Approximate values: calculated results with some random noise added.

Entry for Mg on Al's site next to Mg on Al's site in θ-Al2O3 (C2/m): approximate HSE06 hybrid DFT transition level above valence band (+1/0) = 0.7 eV.
[approximate r2SCAN+rVV10 with HSE06 band edges] The electron barrier from the lower sheet into the upper for the 2D heterostructure Mo$_{0.5}$W$_{0.5}$S$_2$/ZrSeS is 1.0 eV.
Evaluating the migration barrier (in all three dimensions) for diffusion of interstitial P in bixbyite Sc$_2$O$_3$ (No. 206, 5+ charge state) (remark: r2SCAN's barrier changed by -0.66 eV from the smaller supercell to the larger, so it may not be converged in the cell's size) with approximate HSE06 hybrid DFT gives about 2.2 eV.
Result for Sb_As at the Al$_{0.5}$Ga$_{0.5}$As/GaAs(001) interface (0.78×10¹⁴ cm⁻²), approximate r2SCAN meta-GGA level, shift of the band offsets (Al0.5Ga0.5As less GaAs): about 0.0 eV.
Note that the approximate r2SCAN+rVV10 with HSE06 band edges electron barrier for InGa$_3$N$_4$(010) [wurtzite (11-20)] with a LaB$_6$(111) overlayer (remark: this method failed a lab check: a barrier's change between two metals on one substrate) is about 0.07 eV.
Question: For diffusion of interstitial P in bulk 2H-WSe$_2$ (No. 194, neutral charge state, unpaired electrons: 1), what is the upper bound on the migration barrier (in all three dimensions) in approximate r2SCAN meta-GGA? Answer: 2.9 eV.
The short answer is that the approximate HSE06 hybrid DFT partition energy (inside Si0.5Ge0.5 less inside Ge) for As in place of Ge or Si at the interface of Si0.5Ge0.5 on Ge(001) (1.55×10¹⁴ per cm²) (remark: the alloy is an ordered stand-in) is -0.1 eV.
Approximate r2SCAN meta-GGA | Si on Ge's site next to interstitial H in diamond-cubic Ge (Fd-3m) | transition level above valence band (+1/-1) | 0.3 eV
Our approximate r2SCAN meta-GGA estimate of the segregation energy (from the interior of AlN) for interstitial H at the AlN/GaN(0001) interface (2.85×10¹⁴ cm⁻²) is about 0.1 eV.
Here the transition level above valence band (+1/0) for a pair made of B on the Si site and O on the N site (B$_\text{Si}$–O$_\text{N}$) in sinoite (Si$_2$N$_2$O) is given by approximate PBE0 as 0.11 eV.
With exchange and correlation described by approximate r2SCAN meta-GGA, the segregation energy (from the interior of GaAs) for a substitutional Fe impurity (Al or Ga site) at the AlAs/GaAs(001) interface (1.56×10¹⁴ cm⁻²) is about 0.0 eV.
For reference, the approximate r2SCAN meta-GGA segregation energy per defect for the Cu Σ13(320) GB (structure 2) with one O interstitial at site 1 is about -0.8 eV.
Evaluating the segregation energy (from the interior of Si) for Te replacing Ge or Si at the interface between Si$_{0.75}$Ge$_{0.25}$ and the Si(001) substrate (1.69×10¹⁴ cm⁻²) (remark: the alloy is an ordered stand-in) with approximate r2SCAN meta-GGA gives about 0.0 eV.
With exchange and correlation described by approximate HSE06 hybrid DFT, the transition level below conduction band (+2/0) for a pair made of N on the O site and Zr on the In site (N$_\text{O}$–Zr$_\text{In}$) in c-In$_2$O$_3$ is 1.43 eV.
Next is Cr migration by the interstitial mechanism in MgO (Fm-3m, rock-salt, charge +3, unpaired electrons: 3) (remark: 1 of the search's elastic bands or relaxations gave no result, which could hide a lower path; In r2SCAN a form with the displaced host atom further from the guest, or the host further rearranged, lies up to 0.8 eV below the lowest compact form), where approximate HSE06 hybrid DFT puts the migration barrier (in all three dimensions) at about 1.62 eV.
The approximate HSE06 + spin-orbit coupling functional places the shift of the electron barrier for Al for Si in plane 3 (site 1, with 3 Ge and 1 Si as neighbours) at a contact of amorphous Ti0.50(Si,Ge)0.50 on Si0.5Ge0.5, wide sample 7 at 0.3 eV.
When the S-doped Cu Σ9(221) grain boundary (S replacing Cu at the open site) is treated with approximate r2SCAN meta-GGA, the segregation energy per defect is -0.42 eV.
With the approximate HSE06 hybrid DFT functional, the transition level below conduction band (-1/-2) for a pair made of N on the B site and a B vacancy (N$_\text{B}$–V$_\text{B}$) in h-BN (No. 194) works out to 1.68 eV.
